Properties predicted by machine learning for possibly hypothetical materials

Formula, Space group, Method, Permittivity at 633 nm (ε1)
La₈ZrTe₄S₃, R3̄m, ML-r²SCAN+rVV10, -0.7